1. AgSr14Ba (Amm2): ML-DFT-r2SCAN energy of formation 0.00 eV/atom
2. RhRbH4 (C2/c): ML-DFT-r2SCAN energy of formation -0.24 eV/atom